Properties predicted by machine learning for known or invented materials (not simulated directly).

ML-r2SCAN+rVV10 run on HfCs3IBr6 [P4/mbm, no. 127] finished: effective mass (holes) = 2.1 m_0
ML-r2SCAN run on ZnCs3S3F17 [P2_1/c, no. 14] finished: effective mass (holes) = 35 m_0
ML-r2SCAN+rVV10 run on GdSbBr6 [C2, no. 5] finished: effective mass (holes) = 1.6 m_0
ML-r2SCAN+rVV10 run on SrCl2O6 [P-1, no. 2] finished: effective mass (holes) = 6 m_0
ML-r2SCAN run on As3AgSiSe7 [P6_3, no. 173] finished: effective mass (holes) = 1.4 m_0
ML-r2SCAN+U run on HgBe2CsF8 [R-3, no. 148] finished: effective mass (holes) = 16 m_0
ML-r2SCAN run on AlY3EuNd3O12 [R-3c, no. 167] finished: effective mass (holes) = 6 m_0
ML-r2SCAN run on SrBaGe [F-43m, no. 216] finished: effective mass (holes) = 1.3 m_0
ML-r2SCAN+U run on MoInO4 [P6_3/mcm, no. 193] finished: effective mass (holes) = 2.9 m_0
ML-r2SCAN run on RhRbAs2O7 [P-1, no. 2] finished: effective mass (holes) = 5 m_0
ML-r2SCAN run on BaH2At [Fmmm, no. 69] finished: effective mass (holes) = 1.0 m_0
ML-r2SCAN+rVV10 run on Bi4Ca2Sr3 [P2_1/c, no. 14] finished: effective mass (holes) = 0.6 m_0
ML-r2SCAN+rVV10 run on Si18H21N [P-1, no. 2] finished: effective mass (holes) = 2.7 m_0
ML-r2SCAN+rVV10 run on NbBaFrS4 [P2_1/m, no. 11] finished: effective mass (holes) = 1.6 m_0
ML-r2SCAN+rVV10 run on As8S3 [R32] finished: effective mass (holes) = 1.3 m_0
ML-r2SCAN+U run on Mn3As2Ge3O12 [Ia-3d] finished: effective mass (holes) = 7 m_0